## P-3m1 HfS2 (0001) on Amm2 BaTiO3 (010)
ML-r2SCAN+rVV10 results
remark: this method failed a lab check
work per unit area to separate the interface into two free surfaces: 0.3 J/m2

## Hf2ZrGeO8 in I-42m
ML-HSE06 results
estimated band gap: 6.1 eV

## Zn16TiSi15N32 in P1, no. 1
ML-r2SCAN results
remark: without LO-TO splitting
top zone-centre optical mode: 939 cm-1

## Tl3MoF6 in R-3, no. 148, at 300 K
ML-r2SCAN+U results
κ_L (isotopically pure): 0.5 W/(m K)